Surrogate-model predictions for materials that may not exist (not simulated directly)

We ran ML-HSE06 on a vacant As site in As1 Be1 Ga1 Te1 (I212121) (remark: further charges may be stable) and found that its trap depth E_c − E_t (0/-) is 0.88 eV.
When a Li-for-Hg substitution in mercuric sulfide (P3221) is calculated with ML-DD-RSH-CAM (remark: further charges may be stable), the trap depth E_c − E_t (0/-) is 1.77 eV.
We ran ML-r2SCAN+rVV10 with HSE06 band edges on a N-for-Se substitution in Al1 Ga1 Se5 Sr2 (Cmc21) (remark: further charges may be stable) and found that its trap depth E_c − E_t (0/-) is 1.33 eV.
When an O-for-P substitution in boron monophosphide (P63mc) is calculated with ML-DD-RSH-CAM (remark: further charges may be stable), the trap depth E_c − E_t (0/-) is 0.26 eV.
When Mg on Te's site in SrGaAsTe (Cmc21) is calculated with ML-r2SCAN+rVV10 with HSE06 band edges (remark: further charges may be stable), the trap depth E_c − E_t (0/-) is 0.16 eV.
We ran ML-r2SCAN with HSE06 band edges on Cu in an interstitial position in As2 Ca1 Ga2 (R-3m) (remark: further charges may be stable) and found that its trap depth E_c − E_t (0/-) is 0.04 eV.
We ran ML-DD-RSH-CAM on an Ag-for-Zn substitution in zinc telluride (P6422) (remark: further charges may be stable) and found that its trap depth E_c − E_t (0/-) is 1.40 eV.
We ran ML-r2SCAN+rVV10 with HSE06 band edges on an Y-for-W substitution in ordered WSe0.5S1.5 (Pm) (remark: further charges may be stable) and found that its trap depth E_c − E_t (0/-) is 1.43 eV.
When a Sb-for-Sn substitution in potassium orthostannate (P-1) is calculated with ML-HSE06 (remark: further charges may be stable), the trap depth E_c − E_t (0/-) is 0.57 eV.
We ran ML-HSE06 on a vacant S site in ordered SiSe0.5S1.5 (Cm) (remark: further charges may be stable) and found that its trap depth E_c − E_t (0/-) is 0.12 eV.
We ran ML-r2SCAN with HSE06 band edges on a Li-for-Ca substitution in Ca1 Si1 Sr1 (Pnma) (remark: further charges may be stable) and found that its trap depth E_c − E_t (0/-) is 0.77 eV.
When S on As's site in Cu5Sn2Ge5As5S3 (I212121) is calculated with ML-HSE06 (remark: further charges may be stable), the trap depth E_c − E_t (0/-) is 0.01 eV.
We ran ML-HSE06 on C on Bi's site in BaAgBi (P63mc) (remark: further charges may be stable) and found that its trap depth E_c − E_t (0/-) is 0.25 eV.
We ran ML-DD-RSH-CAM on a vacant P site in Hg1 P4 (P21/c) (remark: further charges may be stable) and found that its trap depth E_c − E_t (0/-) is 0.67 eV.
We ran ML-HSE06 on a N-for-Se substitution in Cu1 O1 Se1 Y1 (P4/nmm) (remark: further charges may be stable) and found that its trap depth E_c − E_t (0/-) is 1.82 eV.
When a Mg-on-Li antisite in F3 Li1 Mg1 (Pm-3m) is calculated with ML-r2SCAN with HSE06 band edges (remark: further charges may be stable), the trap depth E_c − E_t (0/-) is 0.95 eV.
We ran ML-r2SCAN+rVV10 with HSE06 band edges on Sb vacancy in V4Sb2Te10Se5 (Pmmn) (remark: further charges may be stable) and found that its trap depth E_c − E_t (0/-) is 0.59 eV.
When the O self-interstitial in Mn6 O8 Sn1 (C2/c) is calculated with ML-r2SCAN with HSE06 band edges (remark: further charges may be stable), the trap depth E_c − E_t (0/-) is 0.92 eV.
When a Fe-for-Ta substitution in Bi4 O11 Ta2 (P-1) is calculated with ML-DD-RSH-CAM (remark: further charges may be stable), the trap depth E_c − E_t (0/-) is 3.45 eV.
We ran ML-DD-RSH-CAM on the F self-interstitial in Bi3 F10 K1 (Fm-3m) (remark: further charges may be stable) and found that its trap depth E_c − E_t (0/-) is 5.35 eV.
When a C-for-P substitution in As1 P1 Si1 Zn1 (Cc) is calculated with ML-r2SCAN with HSE06 band edges (remark: further charges may be stable), the trap depth E_c − E_t (0/-) is 1.82 eV.
We ran ML-HSE06 on H in an interstitial position in ordered K1.25Na0.75MoO4 (P1) (remark: further charges may be stable) and found that its trap depth E_c − E_t (0/-) is 0.80 eV.
We ran ML-DD-RSH-CAM on Fe on Sb's site in BaSbO2Cl (Cmcm) (remark: further charges may be stable) and found that its trap depth E_c − E_t (0/-) is 2.48 eV.
When Mn on Al's site in Al2O3 (Pbcn) is calculated with ML-HSE06 (remark: further charges may be stable), the trap depth E_c − E_t (0/-) is 3.62 eV.